Machine-learning estimates, not calculations

Within ML-estimated HSE, interstitial Be next to interstitial O in HfZrO4 in Pc (an ordered alloy) is found to have a binding energy (positive if they attract) (between neutral defects) of 5.35 eV.
Within ML-estimated HSE, the Cᵢ–W_Hf complex in ferroelectric orthorhombic HfO₂ is found to have a binding energy (positive if they attract) (W_Hf(-1) + C_i(-2) → W_Hf–C_i(-3)) of 0.88 eV.
The Ta_Al–Sn_Al complex in AlN was studied in ML-predicted HSE, where its binding energy (positive if they attract) (Sn_Al(+1) + Ta_Al(+2) → Sn_Al–Ta_Al(+3)) equals -1.05 eV.
Within ML-HSE, the Crᵢ–Ti_Si complex in β-Si₃N₄ is found to have a binding energy (positive if they attract) (Ti_Si(0) + Cr_i(+3) → Ti_Si–Cr_i(+3)) of 0.36 eV.
The Niᵢ–Zr_Zn complex in sphalerite (ZnS) was studied in ML-predicted HSE, where its binding energy (positive if they attract) (Zr_Zn(0) + Ni_i(0) → Zr_Zn–Ni_i(0)) equals 0.41 eV.
The Clᵢ–Ba_Sn complex in alpha-SnO in P4/nmm, #129 was studied in ML-predicted HSE, where its binding energy (positive if they attract) (Fermi level at mid-gap) equals 0.32 eV.
The Va_O–Se_O complex in theta-Al₂O₃ was studied in ML-predicted HSE, where its binding energy (positive if they attract) (Se_O(+2) + v_O(+2) → Se_O–v_O(+4)) equals -1.14 eV.
The Naᵢ–Kᵢ complex in α-quartz SiO₂ in P3₂21, #154 was studied in surrogate HSE, where its binding energy (positive if they attract) (K_i(-1) + Na_i(+1) → K_i–Na_i(0)) equals 1.94 eV.
Within surrogate HSE, the Va_O–Ca_Ga complex in β-Ga₂O₃ is found to have a binding energy (positive if they attract) (Ca_Ga(-1) + v_O(+2) → Ca_Ga–v_O(+1)) of 1.34 eV.
Sn on C's site next to Sn on C's site in 4H-SiC in P63mc was studied in ML-estimated HSE, where its binding energy (positive if they attract) (between neutral defects) equals -0.48 eV.
Within ML-predicted HSE, the Br_O–Br_O complex in cubic In₂O₃ is found to have a binding energy (positive if they attract) (Fermi level at the conduction band's bottom) of -0.14 eV.
Within ML-HSE, the Hᵢ–Li_La complex in hexagonal La₂O₃ is found to have a binding energy (positive if they attract) (Li_La(-2) + H_i(-1) → Li_La–H_i(-3)) of -0.01 eV.
Within ML-predicted HSE, the Y_Ge–Cd_Ge complex in rutile GeO₂ in P4₂/mnm, #136 is found to have a binding energy (positive if they attract) (Cd_Ge(+1) + Y_Ge(0) → Cd_Ge–Y_Ge(+1)) of 0.88 eV.
The Beᵢ–C_Si complex in zinc-blende SiGe in F-43m, #216 (alloy in an ordered configuration) was studied in ML-estimated HSE, where its binding energy (positive if they attract) (C_Si(0) + Be_i(+2) → C_Si–Be_i(+2)) equals 0.18 eV.
The Se_O–F_N complex in sinoite (Si₂N₂O) was studied in ML-predicted HSE, where its binding energy (positive if they attract) (Fermi level at the conduction band's bottom) equals 0.51 eV.
The Ti_Ga–Cl_N complex in GaN was studied in ML-estimated HSE, where its binding energy (positive if they attract) (Cl_N(0) + Ti_Ga(0) → Cl_N–Ti_Ga(0)) equals 0.54 eV.
The Ti_C–Be_C complex in diamond (C) was studied in ML-HSE, where its binding energy (positive if they attract) (Be_C(-2) + Ti_C(0) → Be_C–Ti_C(-2)) equals -0.58 eV.
C on As's site next to F on As's site in cubic BAs in F-43m was studied in ML-predicted HSE, where its binding energy (positive if they attract) (Fermi level at mid-gap) equals 0.82 eV.
In on Hf's site next to interstitial Cu in HfSiO4 in I41/amd was studied in ML-predicted HSE, where its binding energy (positive if they attract) (In_Hf(-1) + Cu_i(-1) → In_Hf–Cu_i(-2)) equals 0 eV.
Within surrogate HSE, the K_Sr–Ba_Sr complex in tetragonal TiSrO₃ in I4/mcm, #140 is found to have a binding energy (positive if they attract) (Ba_Sr(0) + K_Sr(-1) → Ba_Sr–K_Sr(-1)) of -0.23 eV.
The Y_Zr–Hf_Zr complex in zircon-type ZrSiO₄ was studied in estimated HSE, where its binding energy (positive if they attract) (Hf_Zr(-1) + Y_Zr(-1) → Hf_Zr–Y_Zr(-2)) equals -0.22 eV.
The S_O–B_Zr complex in m-ZrO₂ was studied in ML-HSE, where its binding energy (positive if they attract) (Fermi level at the conduction band's bottom) equals 1.66 eV.
The Sb_Al–Ge_La complex in rhombohedral AlLaO₃ in R-3c, #167 was studied in ML-predicted HSE, where its binding energy (positive if they attract) (Ge_La(-3) + Sb_Al(0) → Ge_La–Sb_Al(-3)) equals 0.77 eV.
The Coᵢ–Ti_In complex in ZnGaInO₄ in P2/m, #10 (alloy in an ordered configuration) was studied in ML-estimated HSE, where its binding energy (positive if they attract) (Fermi level at mid-gap) equals -0.65 eV.